Estimates for ideal, clean interfaces

With ML-predicted r²SCAN+rVV10, we obtain for Fm-3m Pt(100) covered by Pm-3m LaZn(111) a work of separation of 4.53 J/m².
Calculations on Ru(0001) on CeO2(111) (fluorite structure) with ML-predicted r²SCAN+rVV10 (remark: this method failed a lab check: a work of adhesion's change between two substrates) yield a work of separation of 1.76 J/m².
With ML-predicted r²SCAN+rVV10, we obtain for Im-3 IrSb3(110) covered by F-43m BAs(110) a work of separation of 1.59 J/m².
With ML-predicted r²SCAN+rVV10, we obtain for P42/mnm V8N(110) on Cmcm HfGe2(001) a work of separation of 3.79 J/m².
With ML-predicted r²SCAN+rVV10, we obtain for I4/mmm WSi2(110) on P-3m1 BaMg2P2(0001) (remark: this method failed a lab check: work of separation) a work of separation of 1.8 J/m².
Calculations on R-3 YI3(0001) covered by Pc Ag2ZnSiS4(010) with ML-predicted r²SCAN+rVV10 yield a work of separation of 0.25 J/m².
Calculations on P-6m2 NbN(10-11) on P-3m1 CaMg2As2(0001) with ML-predicted r²SCAN+rVV10 (remark: this method failed a lab check: work of separation) yield a work of separation of 1.99 J/m².
Calculations on P-3m1 CaI2(0001) covered by I4/mmm ZrH2(101) with ML-predicted r²SCAN+rVV10 (remark: this method failed a lab check: work of separation) yield a work of separation of 0.22 J/m².
Calculations on rutile-structured IrO2(110) covered by Pb(111) with ML-predicted r²SCAN+rVV10 (remark: this method has passed no lab check, and failed one on pairs that react) yield a work of separation of 1.77 J/m².
Calculations on Pnma SrCaGe(100) covered by Pnma HfSi(001) with ML-predicted r²SCAN+rVV10 (remark: this method failed a lab check: work of separation) yield a work of separation of 1.13 J/m².
Calculations on Pca21 HfO2(110) covered by P63/mcm Ti5Si3(10-10) with ML-predicted r²SCAN+rVV10 (remark: this method failed a lab check: work of separation) yield a work of separation of 3.13 J/m².
With ML-predicted r²SCAN+rVV10, we obtain for P21/m Nb2Se3(10-1) on P213 RuGe(110) (remark: this method failed a lab check: work of separation) a work of separation of 0.78 J/m².
With ML-predicted r²SCAN+rVV10, we obtain for R-3m Ca2PI(10-14) covered by I4/mmm In(101) (remark: this method failed a lab check: work of separation) a work of separation of 0.69 J/m².
With ML-predicted r²SCAN+rVV10, we obtain for Pnma NiGe(001) covered by P63/mmc RhTe(10-10) a work of separation of 1.59 J/m².
Calculations on Fdd2 Sr3P4(100) covered by Im-3m Na(110) with ML-predicted r²SCAN+rVV10 (remark: this method failed a lab check: work of separation) yield a work of separation of 0.83 J/m².
Calculations on Pnma LaGaO3(100) covered by P21/c LaTaO4(100) with ML-predicted r²SCAN+rVV10 yield a work of separation of 1.61 J/m².
With ML-predicted r²SCAN+rVV10, we obtain for P-3m1 HfS2(0001) covered by Fm-3m Al(110) (remark: this method failed a lab check: work of separation) a work of separation of 0.57 J/m².
With ML-predicted r²SCAN+rVV10, we obtain for P42/mnm MoO2(101) on P4/mmm MnAl(201) a work of separation of 2.43 J/m².
With ML-predicted r²SCAN+rVV10, we obtain for R-3m RbLaO2(10-14) covered by Fm-3m PtSn2(110) (remark: this method failed a lab check: work of separation) a work of separation of 0.68 J/m².
With ML-predicted r²SCAN+rVV10, we obtain for P6/mmm CoSn(0001) covered by P-3m1 NiTe2(0001) a work of separation of 1.75 J/m².
With ML-predicted r²SCAN+rVV10, we obtain for P-3m1 BaMg2As2(0001) covered by Pm-3m TbMg(100) (remark: this method failed a lab check: work of separation) a work of separation of 1.58 J/m².
With ML-predicted r²SCAN+rVV10, we obtain for Cmc21 Si2N2O(110) covered by P63/mmc Ti2AlC(0001) (remark: this method failed a lab check: work of separation) a work of separation of 3.18 J/m².
Calculations on Fd-3m LaRh2(110) covered by Fm-3m Au(110) with ML-predicted r²SCAN+rVV10 yield a work of separation of 3.11 J/m².
With ML-predicted r²SCAN+rVV10, we obtain for P-6m2 WC(10-11) covered by P-6m2 TaN(10-10) a work of separation of 3.71 J/m².
Calculations on Pm-3m YZn(110) covered by P42/mnm IrO2(100) with ML-predicted r²SCAN+rVV10 yield a work of separation of 4.67 J/m².
Calculations on P6/mmm NbAu2(11-20) covered by Im-3m Fe(110) with ML-predicted r²SCAN+rVV10 yield a work of separation of 4.71 J/m².
With ML-predicted r²SCAN+rVV10, we obtain for P63/mmc SrCuAs(10-10) covered by Fm-3m KCl(110) a work of separation of 0.44 J/m².
With ML-predicted r²SCAN+rVV10, we obtain for Zr(0001) on Ca-ended CaTiO3(010) (orthorhombic perovskite structure) (remark: this method failed a lab check: a work of adhesion's change between two substrates) a work of separation of 1.7 J/m².
Calculations on fluorite-structured CaF2(110) covered by CoAl(110) with ML-predicted r²SCAN+rVV10 (remark: this method failed a lab check: a work of adhesion's change between two substrates) yield a work of separation of 0.58 J/m².
Calculations on Pn-3m SiC2N4(111) covered by Fm-3m ZrO2(111) with ML-predicted r²SCAN+rVV10 yield a work of separation of 1.32 J/m².
With ML-predicted r²SCAN+rVV10, we obtain for I4/mcm Nb5Si3(100) covered by P21/m NbSe3(001) a work of separation of 2.68 J/m².
Calculations on Fd-3m C(111) covered by Cmc21 Ag5SbS4(110) with ML-predicted r²SCAN+rVV10 yield a work of separation of 1.99 J/m².